Estimates from a network trained on simulations for known or invented materials (not first-principles results):

We ran ML-r2SCAN+rVV10 with HSE06 band edges on an oxygen interstitial in Fe1 H2 I2 O8 Zn1 (Amm2, orthorhombic) (at the chemical potential limit most favorable to the defect) (remark: further charges may be stable) and found that its energy of formation for net charge +2 with the electron chemical potential at the VBM is 1.44 eV.

We ran ML-r2SCAN on Cd3InAlO6 (R3m) and found that its cohesive energy per atom is 4.14 eV atom⁻¹.

When Ca4 Ir1 Mg2 Pd2 Rh1 (P-1, triclinic) is calculated with ML-r2SCAN, the imaginary part of the interband dielectric function at 0.5 eV is 57.

When Ba1 Ca1 Ir1 (I4/mmm, tetragonal) is calculated with ML-r2SCAN+rVV10, the imaginary part of the interband dielectric function at 1.25 eV is 14.9.